Machine-learning estimates, not calculations

Pnnm FeP2(010) on R-3m RbYS2(10-14)
functional: ML-r2SCAN+rVV10
work of separation: 0.49 J m-2